However they are worded, all statements below give machine-learned estimates of the named method's results, not calculations or measurements. Some random noise has been added.

When interstitial Ni in the interfacial region of ScB2/Si(001) (remark: an idealized interface) is treated with ML-predicted r2SCAN, the dopant segregation energy (positive if the dopant prefers the semiconductor interior to every interface site) is -2.1 eV.
Applied to a single Ge atom replacing Si sitting between the FeCo2Si film and the Si(110) surface (remark: an idealized interface), ML-predicted r2SCAN gives the segregation energy (final minus initial energy as the dopant leaves the semiconductor interior for the best interface site) as 0.5 eV.
Density functional theory with ML-predicted r2SCAN puts the interfacial segregation energy (energy at the preferred interface site, taking the semiconductor interior as zero) for the PtSn4/SiGe(110) interface with a single P atom replacing Si (remark: an idealized interface) at -1.83 eV.
Next is a single Sn atom replacing Si at the interface that Si(001) forms with amorphous ScTaO4 (remark: an idealized interface; a learned potential made the glass), where ML-predicted r2SCAN puts the dopant segregation energy (best interface site relative to the semiconductor interior, negative if the interface is preferred) at 0.2 eV.
In this work, the segregation energy per dopant atom for a single vanadium interstitial located at the Si(001)/ZrIr2 boundary (remark: an idealized interface) at the ML-predicted r2SCAN level is -1.0 eV.
